FrCs7Cu4Cl28 in #148 by ML-r²SCAN+rVV10 → mean lattice thermal conductivity with one isotope of each element at 300 K by the Boltzmann equation in r2SCAN 0.41 W/(m K)